Output of a DFT surrogate (not calculations)

Within an ML model of a dielectric-dependent hybrid + spin-orbit coupling, BaZrO3/Sr0.5Pb0.5ZrO3 on SrTiO3(001) (remark: this method failed a lab check) is found to have a band offset VBM(BaZrO3) − VBM(Sr0.5Pb0.5ZrO3) of -1.30 eV.
the NaTaO3/PbZrO3 heterojunction, pseudomorphic on LaScO3(001) was studied in an ML model of a dielectric-dependent hybrid + spin-orbit coupling (remark: this method failed a lab check), where its band offset VBM(NaTaO3) − VBM(PbZrO3) equals -0.82 eV.
the SrxPb1−xTiO3 (x = 0.5)/KNbO3 heterojunction, pseudomorphic on NdScO3(001) was studied in an ML model of a dielectric-dependent hybrid + spin-orbit coupling (remark: this method failed a lab check), where its band offset VBM(Sr0.5Pb0.5TiO3) − VBM(KNbO3) equals 0.77 eV.
KTa0.75Sb0.25O3/K0.5Na0.5SbO3 on SrHf0.25Ti0.75O3(001) was studied in an ML model of a dielectric-dependent hybrid + spin-orbit coupling (remark: this method failed a lab check), where its band offset VBM(KTa0.75Sb0.25O3) − VBM(K0.5Na0.5SbO3) equals 0.06 eV.
Within an ML model of a dielectric-dependent hybrid + spin-orbit coupling, La0.5Y0.5InO3/KNbO3 on SrTiO3(001) (remark: this method failed a lab check) is found to have a band offset VBM(La0.5Y0.5InO3) − VBM(KNbO3) of 0.21 eV.
Within an ML model of a dielectric-dependent hybrid + spin-orbit coupling, BaTiO3/SrHf0.25Sn0.75O3 on SrTiO3(001) (remark: this method failed a lab check) is found to have a band offset VBM(BaTiO3) − VBM(SrHf0.25Sn0.75O3) of 1.07 eV.
the β-(AlxGa1−x)2O3 (x = 0.375)/β-AlGaO3 heterojunction, pseudomorphic on β-Al0.75In0.5Ga0.75O3(−201) was studied in an ML model of a dielectric-dependent hybrid + spin-orbit coupling (remark: this method failed a lab check), where its band offset VBM(β-Al0.75Ga1.25O3) − VBM(β-AlGaO3) equals 0.08 eV.
the LaAlO3/AgNbO3 heterojunction, pseudomorphic on La0.5Y0.5Ga0.75In0.25O3(001) was studied in an ML model of a dielectric-dependent hybrid + spin-orbit coupling (remark: this method failed a lab check), where its band offset VBM(LaAlO3) − VBM(AgNbO3) equals -0.86 eV.
Within an ML model of a dielectric-dependent hybrid + spin-orbit coupling, the BaxPb1−xHfO3 (x = 0.5)/LaScO3 heterojunction, pseudomorphic on LaScO3(001) (remark: this method failed a lab check) is found to have a band offset VBM(Ba0.5Pb0.5HfO3) − VBM(LaScO3) of 0.47 eV.
the Ba0.5Ca0.5Zr0.75Hf0.25O3/PbHfxGe1−xO3 (x = 0.25) heterojunction, pseudomorphic on AgNbO3(001) was studied in an ML model of a dielectric-dependent hybrid + spin-orbit coupling (remark: this method failed a lab check), where its band offset VBM(Ba0.5Ca0.5Zr0.75Hf0.25O3) − VBM(PbHf0.25Ge0.75O3) equals -1.18 eV.
Within an ML model of a dielectric-dependent hybrid + spin-orbit coupling, the β-Al1.25In0.5Ga0.25O3/β-Ga2O3 heterojunction, pseudomorphic on β-Al1.5In0.25Ga0.25O3(001) (remark: this method failed a lab check) is found to have a band offset VBM(β-Al1.25In0.5Ga0.25O3) − VBM(β-Ga2O3) of -0.04 eV.
the CaSnO3/LaScO3 heterojunction, pseudomorphic on Ba0.5Ca0.5TiO3(001) was studied in an ML model of a dielectric-dependent hybrid + spin-orbit coupling (remark: this method failed a lab check), where its band offset VBM(CaSnO3) − VBM(LaScO3) equals -0.95 eV.